MoSe<sub>2</sub> (0001) (P6<sub>3</sub>/mmc)/Ba<sub>5</sub>Ta<sub>4</sub>O<sub>15</sub> (0001) (P-3m1) interface; ML-r2SCAN+rVV10 with HSE06 band edges; E<sub>v</sub>(film) - E<sub>v</sub>(substrate) 0.9 eV
Cd<sub>8</sub>MoAs<sub>15</sub> (P1); ML-r2SCAN+rVV10; elastic shear modulus 16 GPa
HfPrF<sub>7</sub> (P2<sub>1</sub>); ML-r2SCAN; high-frequency dielectric constant ε<sub>∞</sub> (r2SCAN) 2.2
La4HfSn3 (P4/mmm); ML-r2SCAN; B<sub>0</sub> 56 GPa
CdKP (P6<sub>3</sub>/mmc), temperature: 300; ML-r2SCAN+rVV10; isotropic average of the lattice thermal conductivity tensor at 300 K without isotopic disorder (phonon Boltzmann equation, r2SCAN meta-GGA) 3 W/mK
AlAgTeSe (Cc); ML-r2SCAN; high-frequency dielectric constant ε<sub>∞</sub> (r2SCAN) 6.9
film of Pd (111) on rock salt-structured KBr (110); ML-r2SCAN+rVV10 (remark: this method failed a lab check); work of interfacial separation per unit area 0.7 J m-2
HgZnS2 (Pmn21), La on Hg's site; ML-HSE06 (remark: further charges may be stable); (0/1+) thermodynamic transition level above the valence band edge 1.5 eV
Mg in the Ag matrix (T = 400 K); ML-r2SCAN; Gibbs energy of GB segregation -0.2 eV
monolayer MoS2 on Bi(0001); ML-r2SCAN+rVV10; unrelaxed work of adhesion 0.3 J m-2
MgGeAsSb (I2<sub>1</sub>2<sub>1</sub>2<sub>1</sub>); ML-HSE06; ε<sub>∞</sub> 11
KBi3O4I2 (Amm2); ML-HSE06; estimated bandgap energy 2.7 eV
CuSr<sub>2</sub>Ge<sub>2</sub>O<sub>7</sub> (P-42<sub>1</sub>m); ML-r2SCAN+U; elastic shear modulus 33 GPa
W7Se6S8 (P-62c); ML-r2SCAN (remark: without LO-TO splitting); highest optical phonon frequency at Γ 437 1/cm
KCu9Si4 (I4/mcm), (211) surface; ML-r2SCAN; specific surface energy 1.3 J m-2
Mn<sub>2</sub>BaN<sub>2</sub> (C2/c), N vacancy; ML-DD-RSH-CAM (remark: further charges may be stable); (1-/0) thermodynamic transition level above the valence band edge 1.5 eV
Sb (0001) contact to 1L-h-BN; ML-r2SCAN+rVV10 with HSE06 band edges (remark: this method failed a lab check); n-type Schottky barrier height 3.1 eV
film of Y (0001) on ζ-Fe2N-structured Mo<sub>2</sub>C (111); ML-r2SCAN+rVV10 (remark: this method failed a lab check); work of interfacial separation per unit area 3.5 J m-2
amorphous As<sub>0.4</sub>S<sub>0.39</sub>Se<sub>0.11</sub>Sb<sub>0.1</sub>; ML-r2SCAN+D3 (remark: a learned potential made the glass); formation energy per atom (ΔE<sub>f</sub>) -0.1 eV/atom
Sr2SiO4 (P21/c), Ce on Sr's site, in the growth that favours it most; ML-r2SCAN with HSE06 band edges (remark: further charges may be stable); midgap formation energy -0.5 eV
Ce3PtZrO9 (P-1), (1-10) surface; ML-r2SCAN; E<sub>vac</sub> − E<sub>VBM</sub> 5.6 eV
GaAg<sub>2</sub>Ca<sub>2</sub> (Immm); ML-r2SCAN; B<sub>0</sub> 50 GPa
CoSi on InGaP2(110); ML-r2SCAN; interface energy 1.7 J m-2
Hf<sub>2</sub>Ga<sub>3</sub>F<sub>17</sub> (Pc); ML-r2SCAN; B<sub>0</sub> 47 GPa